Estimates for ideal, clean interfaces

Crystal, Theory, Remark, Work of separation [J/m²]
cubic HoMg(100) with an orthorhombic V6Si5(010) overlayer, ML-predicted r2SCAN+rVV10, -, 3.2
cubic MgTe2(110) with a tetragonal Ti3Ge(110) overlayer, ML-predicted r2SCAN+rVV10, this method failed a lab check: work of separation, 2.1
orthorhombic TaNi3(100) with a tetragonal Ta5Si3(110) overlayer, ML-predicted r2SCAN+rVV10, -, 4.5
tetragonal AgYTe2(001) with a cubic LaNi2(100) overlayer, ML-predicted r2SCAN+rVV10, this method failed a lab check: work of separation, 1.5
monoclinic PbTi3O7(001) with a tetragonal CuAl2(211) overlayer, ML-predicted r2SCAN+rVV10, this method failed a lab check: work of separation, 1.3
cubic PrB6(111) with a cubic YbHg(110) overlayer, ML-predicted r2SCAN+rVV10, -, 1.8
hexagonal Dy(0001) with an orthorhombic WP2(010) overlayer, ML-predicted r2SCAN+rVV10, -, 3.5
tetragonal GeO2(110) with an orthorhombic Ba2ZnBi2(110) overlayer, ML-predicted r2SCAN+rVV10, -, 1.1
tetragonal Sn(101) with a hexagonal Hf3Al3C5(0001) overlayer, ML-predicted r2SCAN+rVV10, -, 2.2
Immm Nb3B4(001) on P4/mmm SrNb4O6(001), ML-predicted r2SCAN+rVV10, -, 2.1
film of Os(0001) on LiF(001), ML-predicted r2SCAN+rVV10, this method failed a lab check: a work of adhesion's change between two substrates, 0.5
P63/mmc Ti(10-10) on Pm-3m LaSn3(110), ML-predicted r2SCAN+rVV10, -, 3.3
cubic GaN(110) with an orthorhombic ScGe(111) overlayer, ML-predicted r2SCAN+rVV10, this method failed a lab check: work of separation, 2.6
tetragonal W2B(211) with a cubic VN(100) overlayer, ML-predicted r2SCAN+rVV10, -, 2.9
hexagonal Ta3AlC2(0001) with a tetragonal TiGa3(001) overlayer, ML-predicted r2SCAN+rVV10, -, 4.5
monoclinic GdTaO4(001) with a cubic RuAl(110) overlayer, ML-predicted r2SCAN+rVV10, this method failed a lab check: work of separation, 1.3